Q: What does ML-r2SCAN+rVV10 give for an isolated Sr impurity in Bi-II?
A: The heat of solution from its element is -1.6 eV.

Q: What does ML-r2SCAN+rVV10 give for an isolated As impurity in P (space group R-3m)?
A: The heat of solution from its element is 0.4 eV.